Estimates, from a fitted model

ML-estimated band gap [eV]
Mn$_{3}$SeTe$_{2}$ is 1.85
K$_{3}$Pb$_{2}$Br$_{3}$F$_{10}$ is 3.53
ordered Zn$_{1.5}$Cd$_{0.5}$InAgS$_{4}$ is 2.18
Li$_{0.95}$K$_{0.05}$Si$_{2}$N$_{3}$ is 6.24
Cu$_{1.85}$Zn$_{0.212}$Hg$_{0.848}$Sn$_{1.02}$S$_{4.07}$ is 0.95
Ho0.75Sm0.25TaO4 [P2/c] is 4.92
Rb$_{4}$InSbBr$_{12}$ is 2.33
InFeAsO is 0.37
Tb$_{2}$SrSnS$_{6}$ is 1.62
PbS$_{0.04}$Se$_{0.96}$ is 0.23
CuGa$_{0.66}$In$_{0.34}$Se$_{2}$ is 1.36
Sr$_{2}$PRuO$_{6}$ is 1.32
Mn$_{0.58}$Zn$_{0.42}$SiN$_{2}$ is 3.71
tetragonal Ga$_{2}$Mg$_{0.1}$Hg$_{0.9}$S$_{4}$ [I$\bar{4}$] is 2.85
K$_{2}$CdGeSe$_{4}$ is 2.51
K$_{1.96}$Rb$_{0.04}$MgMo$_{2}$O$_{10}$H$_{4}$ is 4.22
Li$_{2}$AgP is 1.32
Li$_{2}$RuTeO$_{6}$ is 1.55
monoclinic Al$_{2}$O$_{2.9}$F$_{0.1}$ [C2/m] is 7.90
Ca$_{4}$P$_{3}$RhO$_{5}$ is 1.48
Cu$_{1.07}$Li$_{0.93}$SnS$_{3}$ is 1.58
Cs$_{3}$SmI$_{6}$ is 3.66
PrCoBr5 is 2.96
Ga$_{1.32}$Cu$_{0.5}$S$_{2.68}$ is 1.97